Approximate values from a learned model for known or invented materials (not first-principles results).

Task: estimate the ML-r2SCAN+U shifted to the HSE06 gap result for TiO(SeO4) (C2/c).
Answer: Δn(589 nm) 0.23

Task: estimate the ML-r2SCAN+U shifted to the HSE06 gap result for Sr₃La₆Fe₂Co₃O₂₁ (Pna2₁).
Answer: Δn(589 nm) 0.4

Q: What does ML-r2SCAN+rVV10 shifted to the HSE06 gap give for KLuZnSe₃ (Cmcm)?
A: The Δn(589 nm) is 0.15.

Q: What does ML-r2SCAN+rVV10 shifted to the HSE06 gap give for C14H15ClO2As (P-1)?
A: The Δn(589 nm) is 0.25.

Task: estimate the ML-r2SCAN shifted to the HSE06 gap result for RbNa(SeH)₂ (I4/m).
Answer: Δn(589 nm) 0.023

Task: estimate the ML-r2SCAN shifted to the HSE06 gap result for K2La(NO3)5·2H2O (Fdd2).
Answer: Δn(589 nm) 0.10

Task: estimate the ML-r2SCAN shifted to the HSE06 gap result for KLiNpF6 (P-31c).
Answer: Δn(589 nm) 0.03

Q: What does ML-r2SCAN shifted to the HSE06 gap give for Rb₂CuPF₄ (P2₁/m)?
A: The Δn(589 nm) is 0.4.

Task: estimate the ML-r2SCAN shifted to the HSE06 gap+SOC result for TbMgAuTe3 (P21/m).
Answer: Δn(589 nm) 0.4

Task: estimate the ML-r2SCAN shifted to the HSE06 gap result for CsNd(NH₂)₄ (Cc).
Answer: Δn(589 nm) 0.04

Q: What does ML-r2SCAN shifted to the HSE06 gap give for Ba₂₄Zr₅ReO₃₆ (P3̄)?
A: The Δn(589 nm) is 0.03.

Task: estimate the ML-r2SCAN+rVV10 shifted to the HSE06 gap result for SbNO (P2₁/c).
Answer: Δn(589 nm) 0.3

Q: What does ML-r2SCAN+rVV10 shifted to the HSE06 gap give for CaMgAlSe₃ (P2₁/m)?
A: The Δn(589 nm) is 0.17.

Q: What does ML-r2SCAN+U shifted to the HSE06 gap give for Ca₄Mn₃AlB₃O₁₃ (R3̄m)?
A: The Δn(589 nm) is 0.024.

Q: What does ML-r2SCAN+rVV10 shifted to the HSE06 gap give for NdPuAgH₂Br₁₁ (P2₁)?
A: The Δn(589 nm) is 0.4.

Task: estimate the ML-r2SCAN+U+rVV10 shifted to the HSE06 gap result for cesium cadmium bromide (P6₃/mmc).
Answer: Δn(589 nm) 0.013

Task: estimate the ML-r2SCAN+rVV10 shifted to the HSE06 gap result for Sr₃TaP₃O (Pnma).
Answer: Δn(589 nm) 0.6

Q: What does ML-r2SCAN shifted to the HSE06 gap+SOC give for TlPb₂BiCl₈ (P2/m)?
A: The Δn(589 nm) is 0.08.

Task: estimate the ML-r2SCAN+U shifted to the HSE06 gap result for CaTiV₄Te₁₂ (C2).
Answer: Δn(589 nm) 0.6

Q: What does ML-r2SCAN shifted to the HSE06 gap+SOC give for CsK₂Bi₂F₉ (P1̄)?
A: The Δn(589 nm) is 0.021.

Q: What does ML-r2SCAN shifted to the HSE06 gap give for C16H12BF4FeNO2 (P-1)?
A: The Δn(589 nm) is 0.3.

Q: What does ML-r2SCAN shifted to the HSE06 gap+SOC give for RbHg₂BiCl₈ (P2/m)?
A: The Δn(589 nm) is 0.14.

Task: estimate the ML-r2SCAN shifted to the HSE06 gap result for CaGe4O9 (P4/n).
Answer: Δn(589 nm) 0.03

Task: estimate the ML-r2SCAN shifted to the HSE06 gap result for Mg4Ce3PuN8 (R-3m).
Answer: Δn(589 nm) 0.6